## barium monoaluminate (BaAl₂O₄) (space group P2/c, monoclinic)
ML-r2SCAN+rVV10 results
remark: without LO-TO splitting
ω_max(Γ): 925 1/cm

## Cu3HgTe2 (space group C2/m), (31-4) surface
ML-r2SCAN+rVV10 results
work function Φ: 4.81 eV

## HfSe₂(0001) on an YN(100) substrate, fit 2
ML-r2SCAN+rVV10 results
remark: this method failed a lab check
separation work: 0.59 J/m2

## Nb₄InB₂P(213̄0) (space group P6̄m2, hexagonal)
ML-r2SCAN meta-GGA results
work function Φ: 3.83 eV

## P63/mmc MoS2(0001) on Pm-3m SrZrO3(100), fit 2
ML-r2SCAN+rVV10 results
remark: this method failed a lab check
separation work: 0.48 J/m2

## Pb₄ScTa₃O₁₃(0001) (space group R3m, rhombohedral)
ML-r2SCAN meta-GGA results
E_surf: 0.89 J/m2

## Sb(0001) on WO₃(001)
ML-r2SCAN+rVV10 with HSE06 band edges results
n-type Schottky barrier height: 0.36 eV

## Ta (space group Fm-3m), dilute Mn solute
ML-r2SCAN meta-GGA results
E_sol relative to the pure solute element: 0.29 eV

## AuCr7N16 (space group Amm2)
ML-r2SCAN meta-GGA results
B0: 204 GPa

## Ba₃SbN (space group Pm3̄m, cubic), neutral N vacancy defect, N-rich regime
ML-r2SCAN meta-GGA results
defect formation enthalpy ΔHf: 1.76 eV

## Fe₄RhGe (space group P4/mmm, tetragonal)
ML-r2SCAN meta-GGA results
G-modulus: 68 GPa

## CuPd(110) on B-terminated ScB₂(0001)
ML-r2SCAN+rVV10 results
remark: this method failed a lab check
ideal work of separation (W_sep): 4.43 J/m2

## Ta₃Ti₈Al₆Si₄C₃N₆ (space group I4/mmm, tetragonal), neutral N vacancy defect, N-rich regime
ML-r2SCAN meta-GGA results
defect formation enthalpy ΔHf: 2.55 eV

## uranyl selenite (UO₂(SeO₃)) (space group P2/m, monoclinic)
ML-r2SCAN meta-GGA results
effective mass of holes: 3.4 m₀

## Ta₂NbZn₂ (space group I4/mmm, tetragonal)
ML-r2SCAN meta-GGA results
predicted energy band gap: 0.00 eV

## Cs₃RbAu₂H₆ (space group P3̄m1, trigonal)
ML-r2SCAN+rVV10 results
effective mass of holes: 1.01 m₀

## DyPd₇Mg₄ (space group P4/mmm, tetragonal)
ML-r2SCAN meta-GGA results
ΔEf: -0.74 eV per atom

## LiIn5S8 (space group F-43m), (110) surface
ML-r2SCAN+rVV10 results
E_surf: 0.61 J/m2

## bcc W(110) on a HfTe₂(0001) substrate
ML-r2SCAN+rVV10 results
remark: this method failed a lab check
separation work: 1.32 J/m2

## Sm4Tm2H6C3 (space group I-42d)
ML-r2SCAN meta-GGA results
B0: 91 GPa

## CuZn(110) on TiC(001)
ML-r2SCAN+rVV10 results
remark: this method failed a lab check
ideal work of separation (W_sep): 2.17 J/m2

## a-Si₃₁.₄La₄.₄Al₁.₁O₄₆.₆N₁₆.₄
ML-HSE06 hybrid DFT results
remark: a learned potential made the glass
predicted bandgap energy with band tails included: 4.59 eV

## Ta2Nb2WRe3 (space group P4/mmm)
ML-r2SCAN meta-GGA results
plasma energy ħω_p: 5.78 eV

## AgMgAsO₄ (space group I4̄, tetragonal), Li replacing Mg
ML-HSE06 hybrid DFT results
remark: further charges may be stable
(0/−) level relative to the valence band maximum: 0.81 eV

## yttrium orthoferrite (YFeO₃) (space group R3̄c, rhombohedral)
ML-HSE06 hybrid DFT results
static relative permittivity: 37.3

## Y₄Ti₂GaSb₃ (space group Pmn2₁, orthorhombic)
ML-r2SCAN meta-GGA results
ΔEf: -0.94 eV per atom

## amorphous titanium silicon niobium oxide (Ti₀.₃₉Si₀.₃₃Nb₀.₂₈O₂.₁₄)
ML-r2SCAN+rVV10 results
remark: a learned potential made the glass
formation energy relative to the pure elements: -3.03 eV per atom

## Th(111) contact to CuGaTe₂(103), fit 3
ML-r2SCAN+rVV10 with HSE06 band edges results
remark: this method failed a lab check
n-type Schottky barrier height: 0.62 eV

## BiInSe(401̄) (space group C2/m, monoclinic), from the bulk band edges
ML-HSE06 hybrid DFT results
valence band maximum below the vacuum level: 5.13 eV

## Cu2BeSnSe2S2 (space group P4/mmm)
ML-r2SCAN meta-GGA results
remark: without LO-TO splitting
ω_max(Γ): 527 1/cm

## junction between SrSnO₃ and Pb₀.₅Ba₀.₅TiO₃ on KTaO₃(001)
an ML model of a dielectric-dependent hybrid+SOC results
remark: this method failed a lab check
valence band offset Ev(SrSnO₃) − Ev(Ba₀.₅Pb₀.₅TiO₃): -1.58 eV

## Ga₂Te₂P₄Se₅S₂ (space group Pm, monoclinic)
ML-HSE06 hybrid DFT results
predicted energy band gap: 1.17 eV